None of the values below was calculated or measured; each is a machine-learned estimate of what the named method would yield. Some random noise has been added.

The value we adopt for the surrogate HSE06 binding energy (positive if they attract) (between neutral defects) of a nearest-neighbor Fe(i)–Li(i) pair in tetragonal SnO is 0.5 eV.
With the surrogate HSE06 functional, the binding energy (positive if they attract) (between neutral defects) for the sulfur–hydrogen complex (S_i–H_S) in 2H-tungsten disulfide (P6_3/mmc, hexagonal) works out to 3.9 eV.
Applied to the complex formed by Pd at an interstitial site and Si incorporated on the O sublattice in beta-gallium oxide, surrogate HSE06 gives the E_bind (neutral defects, isolated defects minus complex) as 4.6 eV.
Entry for Pb(001) deposited over C impurities at 6.7e14 cm⁻² on TaN-terminated ε-TaN-type TaN(11-21) (remark: not checked against measurements): surrogate r²SCAN relaxed separation energy per unit area = 1.0 J m⁻².
With exchange and correlation described by surrogate r²SCAN, the interface segregation energy (referenced to the dopant inside the semiconductor, negative if the best interface site attracts it) for one Ag atom in an interstitial position located at the Si(111)/ZrCu5 (relaxed from COD 1524372) boundary (remark: an idealized interface) is about -2.7 eV.
Note on the Mo(110)/LaAlO3(10-10) interface after the addition of B at 0.95 monolayer coverage (remark: this method failed a lab check: a work of adhesion's change between two substrates): separation energy per unit area (after relaxation, impurity kept on the side that minimizes the energy) with surrogate r2SCAN+rVV10 is 1.68 J m⁻².
Based on surrogate r2SCAN+rVV10, the work of separation for a layer of Mo(110) on a substrate of NbB(010) with O at 0.83 monolayer coverage sandwiched between them (remark: this method has passed no lab check, and failed one on pairs that react) is estimated at 3.8 J m⁻².
We report the surrogate HSE06 pairwise binding energy for the Cd_W substitutional defect next to the V_Se defect in single-layer WSe2 (remark: all defects neutral) as about 1.8 eV.
For a monovacancy with one Se and one N substituted in its first shell in α-Ge, the surrogate HSE06 cluster binding energy (isolated neutral vacancy and dopants minus the neutral cluster) is about 4.19 eV.
For RuAl(110) bonded to baddeleyite-type HfO2(111) with 8.2 atoms/nm² of Al in between (remark: this method failed a lab check: a work of adhesion's change between two substrates), we find the surrogate r2SCAN+rVV10 interfacial work of separation to be 1.8 J m⁻².
If you need the dopant segregation energy (positive if the dopant prefers the semiconductor interior to every interface site) for interstitial Zr at the interface between Tl (hcp) and Ge(110) (remark: an idealized interface), surrogate r²SCAN gives -2.0 eV.
For a system consisting of interstitial O at the plane of contact between ReSi and Si(111) (remark: an idealized interface), the surrogate r²SCAN bulk-to-interface segregation energy is about 0.11 eV.
